Machine-learning estimates, not calculations

Compound  Method  Remark  Work of separation [J/m²]
Cmcm ScGe(010) on Fm-3m ScB12(110)  surrogate r²SCAN+rVV10  -  2.93
hexagonal Ho(10-10) covered by perovskite Ti<sub>3</sub>AlC(100)  surrogate r²SCAN+rVV10  -  2.71
fcc Au(100) covered by cubic AuZn(110)  surrogate r²SCAN+rVV10  -  2.44
Fd-3m Bi2Ru2O7(111) on P-3m1 ZrS2(0001)  surrogate r²SCAN+rVV10  this method failed a lab check: work of separation  0.85
monoclinic Sc<sub>2</sub>Si<sub>2</sub>O<sub>7</sub>(010) covered by tetragonal MoSi<sub>2</sub>(001)  surrogate r²SCAN+rVV10  this method failed a lab check: work of separation  1.68
MoB(110)/Mg(0001) interface  surrogate r²SCAN+rVV10  this method has passed no lab check, and failed one on pairs that react  2.52
film of Ca3AsN(100) (Pnma) on Tl2PtCl6(110) (Fm-3m)  surrogate r²SCAN+rVV10  -  1.28
hexagonal Zr<sub>5</sub>Al<sub>3</sub>C(0001) covered by rhombohedral PdCoO<sub>2</sub>(01-15)  surrogate r²SCAN+rVV10  -  4.32
Pnma CaTiO3(010) on R-3m SmSI(0001)  surrogate r²SCAN+rVV10  -  0.39
tetragonal LaOF(001) covered by cubic ScAs(100)  surrogate r²SCAN+rVV10  this method failed a lab check: work of separation  1.7
Fm-3m Pd(110) on P21/c SrNb2O6(010)  surrogate r²SCAN+rVV10  this method failed a lab check: work of separation  1.25
cuprite Cu<sub>2</sub>O(111) covered by trigonal La<sub>2</sub>O<sub>3</sub>(0001)  surrogate r²SCAN+rVV10  -  1.34